Task: estimate the ML-r²SCAN result for tetragonal Ag1 Ga1 Mg2 [P4/mmm].
Answer: σ_abs/V for a small spherical nanoparticle in water at λ = 700–1350 nm 1.28 μm²/μm³

Task: estimate the ML-r²SCAN result for cubic Al1 Au1 Ni1 [F4̄3m].
Answer: σ_abs/V for a small spherical nanoparticle in water at λ = 700–1350 nm 4.44 μm²/μm³

Q: What does ML-r²SCAN give for orthorhombic Ag2 Fe1 Ni1 Zn12 [Pmm2]?
A: The σ_abs/V for a small spherical nanoparticle in water at λ = 700–1350 nm is 3.65 μm²/μm³.

Q: What does ML-r²SCAN give for triclinic Pt4 Rh4 Sc1 [P1]?
A: The σ_abs/V for a small spherical nanoparticle in water at λ = 700–1350 nm is 2.36 μm²/μm³.

Q: What does ML-r²SCAN give for rhombohedral ordered Sr₀.₅Ca₀.₅Au₂In [R3̄m]?
A: The σ_abs/V for a small spherical nanoparticle in water at λ = 700–1350 nm is 3.27 μm²/μm³.

Q: What does ML-r²SCAN give for Sc3Ru3Sn2Si [P-62m]?
A: The σ_abs/V for a small spherical nanoparticle in water at λ = 700–1350 nm is 3.43 μm²/μm³.

Task: estimate the ML-r²SCAN result for monoclinic O8 Rh3 Sc2 [C2/m].
Answer: σ_abs/V for a small spherical nanoparticle in water at λ = 700–1350 nm 4.13 μm²/μm³

Task: estimate the ML-r²SCAN result for orthorhombic Al5 S3 [Cmmm].
Answer: σ_abs/V for a small spherical nanoparticle in water at λ = 700–1350 nm 5.77 μm²/μm³